Surrogate-model predictions

Within ML-DFT-HSE06, a Co–Cr defect pair (Co_i–Cr_i) in zinc-blende indium phosphide (F-43m, no. 216) is found to have a binding energy E_b (positive means attraction) for Co_i^{•} + Cr_i^{•} ⇌ (Co_i-Cr_i)^{••} of -0.03 eV. Within estimated DFT-HSE06, a Cl–H defect pair (Cl_i–H_i) in cubic yttrium oxide (Ia-3, no. 206) is found to have a binding energy E_b (positive means attraction) for n-type limit, E_F = E_c of -0.04 eV. Within surrogate DFT-HSE06, an O–Ni defect pair (O_Si–Ni_i) in diamond cubic silicon is found to have a binding energy E_b (positive means attraction) for neutral pair from neutral constituents of 0.88 eV. A La–vacancy defect pair (La_Hf–V_Hf) in monoclinic hafnium oxide was studied in ML-predicted DFT-HSE06, where its binding energy E_b (positive means attraction) for La_Hf′ + V_Hf′′′′ ⇌ (La_Hf-V_Hf)′′′′′ equals -0.21 eV. Within surrogate DFT-HSE06, a Mo–S defect pair (Mo_Ga–S_O) in beta-gallium oxide (remark: shallow levels aren't counted) is found to have a donor level (+/0) above E_v of 3.06 eV. A F–Ge defect pair (F_O–Ge_Hf) in ordered Hf0.5Zr0.5O2 (Pc, no. 7) (ordered arrangement of the alloy atoms) was studied in surrogate DFT-HSE06, where its binding energy E_b (positive means attraction) for neutral pair from neutral constituents equals 1.23 eV. Within surrogate DFT-r2SCAN, diffusion of the Si_Ga-V_Ga complex in zinc-blende gallium phosphide (F-43m, no. 216) (-2 charge state) is found to have a migration barrier of 2.58 eV. Within ML-estimated DFT-HSE06, Al on N's site next to Na on Al's site in wurtzite AlN (P63mc) is found to have a binding energy E_b (positive means attraction) for Al_N^{••} + Na_Al′′ ⇌ (Al_N-Na_Al)^{×} of 3.66 eV. Au migration by the interstitial mechanism in Al2O3 (R-3c) (corundum, charge +3) was studied in ML-predicted DFT-HSE06, where its migration barrier equals 2.69 eV. Diffusion of the Sr_Mg-V_Mg complex in rock-salt magnesium oxide (Fm-3m, no. 225) (-2 charge state) was studied in ML-predicted DFT-HSE06, where its migration barrier equals 2.54 eV. A P–Cl defect pair (P_Si–Cl_i) in 3C-silicon carbide was studied in surrogate DFT-HSE06, where its binding energy E_b (positive means attraction) for neutral pair from neutral constituents equals 1.04 eV. Within surrogate DFT-HSE06, interstitial Be next to interstitial Be in wurtzite GaN (P63mc) is found to have a binding energy E_b (positive means attraction) for n-type limit, E_F = E_c of -0.05 eV. Within ML-predicted DFT-HSE06, a C–vacancy defect pair (C_O–V_O) in cassiterite (tin dioxide) is found to have a binding energy E_b (positive means attraction) for C_O′ + V_O^{•} ⇌ (C_O-V_O)^{×} of 1.47 eV. A B–Fe defect pair (B_Ge–Fe_i) in diamond-cubic germanium was studied in ML-predicted DFT-HSE06, where its binding energy E_b (positive means attraction) for B_Ge′ + Fe_i^{•} ⇌ (B_Ge-Fe_i)^{×} equals 0.47 eV. Within ML-DFT-HSE06, a Be–Li defect pair (Be_Ge–Li_i) in quartz-type germanium dioxide is found to have a binding energy E_b (positive means attraction) for Be_Ge^{×} + Li_i^{•} ⇌ (Be_Ge-Li_i)^{•} of 0.68 eV. Cr interstitial migration in monoclinic zirconia (P21/c, no. 14) (+4 charge state) was studied in ML-estimated DFT-r2SCAN, where its migration barrier equals 2.33 eV. Within ML-DFT-HSE06, an In dopant on a La site paired with a vanadium interstitial in hexagonal lanthanum oxide (remark: shallow levels aren't counted) is found to have an acceptor ionization energy (0/−) of 4.37 eV. A Si–Y defect pair (Si_Al–Y_Al) in rhombohedral lanthanum aluminate was studied in ML-predicted DFT-HSE06, where its binding energy E_b (positive means attraction) for n-type limit, E_F = E_c equals 0.14 eV. Vacancy-assisted diffusion of substitutional potassium on titanium sites in titanium disilicide (No. 70) (C54) was studied in ML-estimated DFT-r2SCAN, where its migration barrier equals 3.96 eV. A vacancy of In next to a vacancy of In in bixbyite In2O3 (Ia-3) was studied in ML-predicted DFT-HSE06, where its binding energy E_b (positive means attraction) for n-type limit, E_F = E_c equals -0.53 eV. A Ga–Se defect pair (Ga_Mo–Se_S) in 2H-molybdenum disulfide was studied in ML-predicted DFT-HSE06 (remark: shallow levels aren't counted), where its acceptor ionization energy (0/−) equals 0.19 eV. Within surrogate DFT-HSE06, a La–vacancy defect pair (La_Be–V_Be) in wurtzite beryllium oxide is found to have a binding energy E_b (positive means attraction) for E_F = E_v + E_g/2 of 2.18 eV. Within surrogate DFT-HSE06, a Mn–H defect pair (Mn_B–H_i) in cubic boron nitride (remark: shallow levels aren't counted) is found to have an acceptor ionization energy (0/−) of 4.87 eV. Pd migration by the interstitial mechanism in ZrSiO4 (I41/amd) (zircon-type, charge 0) was studied in ML-DFT-HSE06, where its migration barrier equals 0.12 eV. A La–Nb defect pair (La_Al–Nb_Al) in zinc-blende aluminum arsenide (F-43m, no. 216) was studied in estimated DFT-HSE06 (remark: shallow levels aren't counted), where its double donor level (2+/+) above E_v equals 0.65 eV. Within surrogate DFT-HSE06, a Ca–vacancy defect pair (Ca_Ti–V_Ti) in rutile titanium dioxide (P42/mnm, no. 136) is found to have a binding energy E_b (positive means attraction) for Ca_Ti′′ + V_Ti^{×} ⇌ (Ca_Ti-V_Ti)′′ of 0.36 eV. Within ML-estimated DFT-HSE06, a Mo–Cr defect pair (Mo_W–Cr_i) in 2H-tungsten diselenide (P63/mmc, no. 194) is found to have a binding energy E_b (positive means attraction) for neutral pair from neutral constituents of 0.08 eV. Within estimated DFT-r2SCAN, As interstitial migration in zinc-blende ZnTe (F-43m, no. 216) (+1 charge state) is found to have a migration barrier of 0.38 eV. A Zn–vacancy defect pair (Zn_Ca–V_Ca) in fluorite calcium fluoride was studied in ML-predicted DFT-HSE06 (remark: shallow levels aren't counted), where its acceptor ionization energy (0/−) equals 1.73 eV. N migration by the vacancy mechanism in SiO2 (P3221) (α-quartz, on O's site, paired with a vacancy of O, charge +3) was studied in ML-predicted DFT-r2SCAN, where its migration barrier equals 3.37 eV. Within surrogate DFT-HSE06, Se interstitial migration in diamond-cubic carbon (Fd-3m, no. 227) (neutral) is found to have a migration barrier of 5.09 eV. A Na–vacancy defect pair (Na_Si–V_N) in sinoite (disilicon dinitride oxide) was studied in estimated DFT-HSE06, where its binding energy E_b (positive means attraction) for Na_Si′′ + V_N^{×} ⇌ (Na_Si-V_N)′′ equals 4.62 eV.